Surrogate-model predictions for real and hypothetical materials:

When MoCo<sub>12</sub>Ga<sub>3</sub> [P4/mmm, No. 123] is calculated with ML-DFT (r2SCAN), the ω<sub>p</sub>,min is 2.1 eV.

When Sc<sub>2</sub>Pt<sub>2</sub>Zn [C2/c, No. 15] is calculated with ML-DFT (r2SCAN), the ω<sub>p</sub>,min is 2.5 eV.

When ZrZnGe2 [P4/nmm] is calculated with ML-DFT (r2SCAN), the ω<sub>p</sub>,min is 1.7 eV.

When ScRh6Ge [P4/mmm] is calculated with ML-DFT (r2SCAN), the ω<sub>p</sub>,min is 4.2 eV.

We ran ML-DFT (r2SCAN) on Sc<sub>4</sub>CrGe<sub>8</sub> [Pmm2, No. 25] and found that its ω<sub>p</sub>,min is 1.5 eV.

We ran ML-DFT (r2SCAN) on Mo2RhIn [P4/mmm] and found that its ω<sub>p</sub>,min is 3.7 eV.

When La2Ca3Ge4 [P21/c] is calculated with ML-DFT (r2SCAN), the ω<sub>p</sub>,min is 1.0 eV.

We ran ML-DFT (r2SCAN) on La<sub>3</sub>Mg<sub>2</sub>Al [P-3m1, No. 164] and found that its ω<sub>p</sub>,min is 2.4 eV.

We ran ML-DFT (r2SCAN) on HfNiAl3 [Pnma] and found that its ω<sub>p</sub>,min is 2.2 eV.

We ran ML-DFT (r2SCAN) on Y<sub>10</sub>TiAl<sub>19</sub>PdPt<sub>3</sub> [P4/mmm, No. 123] and found that its ω<sub>p</sub>,min is 1.6 eV.

We ran ML-r2SCAN+rVV10 on La<sub>3</sub>Sn<sub>2</sub>Se [P-3m1, No. 164] and found that its ω<sub>p</sub>,min is 2.1 eV.

When Y<sub>20</sub>CrBi<sub>4</sub>Pt<sub>7</sub> [P2<sub>1</sub>/m, No. 11] is calculated with ML-DFT (r2SCAN), the ω<sub>p</sub>,min is 1.2 eV.

When SrY<sub>2</sub>As<sub>2</sub> [I4/mmm, No. 139] is calculated with ML-DFT (r2SCAN), the ω<sub>p</sub>,min is 1.4 eV.

When Pd<sub>4</sub>CuGa<sub>3</sub> [Pmm2, No. 25] is calculated with ML-DFT (r2SCAN), the ω<sub>p</sub>,min is 4.7 eV.

We ran ML-DFT (r2SCAN) on Ca<sub>8</sub>La<sub>5</sub>Cu<sub>3</sub>Pt [Pm, No. 6] and found that its ω<sub>p</sub>,min is 1.3 eV.

When Nb<sub>2</sub>Al<sub>6</sub>Ga<sub>3</sub>CoNi<sub>6</sub> [P2<sub>1</sub>/m, No. 11] is calculated with ML-DFT (r2SCAN), the ω<sub>p</sub>,min is 1.9 eV.

We ran ML-DFT (r2SCAN) on Zr<sub>3</sub>Pd<sub>2</sub>Zn<sub>4</sub> [C2/m, No. 12] and found that its ω<sub>p</sub>,min is 2.9 eV.

We ran ML-DFT (r2SCAN) on CaPt<sub>3</sub>Cu<sub>2</sub> [P6/mmm, No. 191] and found that its ω<sub>p</sub>,min is 4.0 eV.

When La<sub>2</sub>IrAl<sub>7</sub> [P-4m2, No. 115] is calculated with ML-DFT (r2SCAN), the ω<sub>p</sub>,min is 2.3 eV.

We ran ML-DFT (r2SCAN) on Mn<sub>3</sub>Fe<sub>12</sub>Ag<sub>3</sub>OsRu<sub>8</sub> [P4/mbm, No. 127] and found that its ω<sub>p</sub>,min is 1.9 eV.

When UAlSe [P-62m, No. 189] is calculated with ML-DFT (r2SCAN), the ω<sub>p</sub>,min is 1.2 eV.

When BaFeNiP2 [I-4m2] is calculated with ML-DFT (r2SCAN), the ω<sub>p</sub>,min is 1.7 eV.

When ScTiRu<sub>10</sub> [Pmmm, No. 47] is calculated with ML-DFT (r2SCAN), the ω<sub>p</sub>,min is 3.8 eV.

When Ac<sub>2</sub>WN<sub>4</sub> [I4/mmm, No. 139] is calculated with ML-DFT (r2SCAN), the ω<sub>p</sub>,min is 0.5 eV.

When YAl<sub>2</sub>O<sub>6</sub> [P-31m, No. 162] is calculated with ML-r2SCAN+U, the ω<sub>p</sub>,min is 1.2 eV.

When Ba<sub>4</sub>Y<sub>8</sub>Al<sub>16</sub>Zn<sub>3</sub>Ga<sub>9</sub> [R3, No. 146] is calculated with ML-DFT (r2SCAN), the ω<sub>p</sub>,min is 1.8 eV.

When SrNiGeN [P4/nmm, No. 129] is calculated with ML-DFT (r2SCAN), the ω<sub>p</sub>,min is 2.1 eV.

When ErNiIn [P-62m, No. 189] is calculated with ML-DFT (r2SCAN), the ω<sub>p</sub>,min is 3.1 eV.

When NbPdGa [I4/mmm] is calculated with ML-DFT (r2SCAN), the ω<sub>p</sub>,min is 4.1 eV.

When Ba<sub>9</sub>Y<sub>12</sub>Ni<sub>8</sub>Pd<sub>4</sub> [P-3m1, No. 164] is calculated with ML-DFT (r2SCAN), the ω<sub>p</sub>,min is 1.4 eV.

We ran ML-DFT (r2SCAN) on Sr<sub>2</sub>IrPdGa<sub>4</sub> [Cm, No. 8] and found that its ω<sub>p</sub>,min is 2.7 eV.

When ScNb<sub>3</sub>Te<sub>3</sub>As [P2/m, No. 10] is calculated with ML-r2SCAN+rVV10, the ω<sub>p</sub>,min is 1.1 eV.